Machine-learning estimates, not calculations

formula	theory	remark	interfacial cleavage energy [J/m²]
Rh(111) on Ti-ended Ti2SnC(0001) (211 MAX structure)	estimated r2SCAN+rVV10	this method has passed no lab check, and failed one on pairs that react	5.86